Machine-learning estimates, not calculations

orthorhombic CuTe (001) deposited on face-centered cubic Ac (110); estimated r2SCAN+rVV10; work of separation: 1.67 J/m2
cubic LuS (100) deposited on full-Heusler Co2FeAl (100); estimated r2SCAN+rVV10; work of separation: 2.45 J/m2
Immm CsO(011) on R-3m CdCN2(11-20); estimated r2SCAN+rVV10; work of separation: 0.32 J/m2
cubic Ba3SnO (110) deposited on rhombohedral perovskite LaCuO3 (11-20); estimated r2SCAN+rVV10; work of separation: 1.96 J/m2
cubic GaAs (110) deposited on orthorhombic perovskite KNbO3 (010); estimated r2SCAN+rVV10; work of separation: 0.96 J/m2
cubic TiIr3 (110) deposited on hexagonal YSi2 (11-20); estimated r2SCAN+rVV10; work of separation: 4.23 J/m2
CuAu-I-type MnPt (001) deposited on P-Ti3AlC (100); estimated r2SCAN+rVV10; work of separation: 4.34 J/m2
P6/mmm HfB2(0001) on Fd-3m LuRh2(100); estimated r2SCAN+rVV10; work of separation: 4.96 J/m2
face-centered cubic Au (111) deposited on hexagonal Ba4Ta2O9 (0001); estimated r2SCAN+rVV10 (remark: this method failed a lab check: work of separation); work of separation: 0.51 J/m2
monoclinic CuAl (001) deposited on face-centered cubic Al (100); estimated r2SCAN+rVV10; work of separation: 3.12 J/m2
hexagonal Dy (0001) deposited on rhombohedral RbNdS2 (10-11); estimated r2SCAN+rVV10 (remark: this method failed a lab check: work of separation); work of separation: 1 J/m2
rhombohedral BaTiF6 (11-20) deposited on tetragonal SnO (001); estimated r2SCAN+rVV10; work of separation: 0.21 J/m2
TiSi2 (010) [Cmcm] deposited on rhombohedral NaLuS2 (10-14); estimated r2SCAN+rVV10 (remark: this method failed a lab check: work of separation); work of separation: 1.1 J/m2
Pm-3m PbTiO3(100) on I4/mmm Th2N2Te(102); estimated r2SCAN+rVV10; work of separation: 1.99 J/m2
hexagonal WC (10-10) deposited on orthorhombic Cd2GeAs4 (001); estimated r2SCAN+rVV10 (remark: this method failed a lab check: work of separation); work of separation: 1.52 J/m2
orthorhombic TiSi (210) deposited on orthorhombic TiGe2 (111); estimated r2SCAN+rVV10; work of separation: 2.45 J/m2
P-AuBr (001) deposited on tetragonal PdSe (001); estimated r2SCAN+rVV10; work of separation: 0.44 J/m2
tetragonal TaRu (101) deposited on trigonal BaMg2Sb2 (10-11); estimated r2SCAN+rVV10 (remark: this method failed a lab check: work of separation); work of separation: 1.62 J/m2
fcc Cu (100) deposited on face-centered cubic Ac (100); estimated r2SCAN+rVV10; work of separation: 2.33 J/m2
Pmn21 WTe2(001) on I-42d AgGaSe2(103); estimated r2SCAN+rVV10 (remark: this method failed a lab check: work of separation); work of separation: 0.22 J/m2
monoclinic AlNbO4 (001) deposited on rhombohedral BaSnF6 (11-20); estimated r2SCAN+rVV10; work of separation: 0.67 J/m2
P213 PtAl(110) on Pnma LaYO3(100); estimated r2SCAN+rVV10 (remark: this method failed a lab check: work of separation); work of separation: 1.66 J/m2
tetragonal BiOBr (001) deposited on K2NiF4-type Ba2ZrS4 (001); estimated r2SCAN+rVV10; work of separation: 0.28 J/m2
CuAu-I-type MnPt (101) deposited on hexagonal YB2 (11-20); estimated r2SCAN+rVV10; work of separation: 3.03 J/m2
orthorhombic RuSb2 (110) deposited on orthorhombic CaSnO3 (001); estimated r2SCAN+rVV10; work of separation: 0.84 J/m2
orthorhombic MgGeN2 (010) deposited on cubic ZnS (100); estimated r2SCAN+rVV10; work of separation: 1.71 J/m2
cubic CdSe (100) deposited on orthorhombic SiSe2 (010); estimated r2SCAN+rVV10; work of separation: 0.34 J/m2
tetragonal InBi (001) deposited on hexagonal BN (0001); estimated r2SCAN+rVV10 (remark: this method failed a lab check: work of separation); work of separation: 0.29 J/m2
Fm-3m MgSe(100) on P-3m1 BaMg2As2(0001); estimated r2SCAN+rVV10; work of separation: 0.71 J/m2
orthorhombic P (010) deposited on cubic Mg2Si (110); estimated r2SCAN+rVV10; work of separation: 0.79 J/m2
Co(0001) on SrHfO3(001) (orthorhombic perovskite structure); estimated r2SCAN+rVV10 (remark: this method failed a lab check: a work of adhesion's change between two substrates); work of separation: 1.55 J/m2
cubic TaC (100) deposited on monoclinic Ta2Te3 (20-1); estimated r2SCAN+rVV10; work of separation: 0.87 J/m2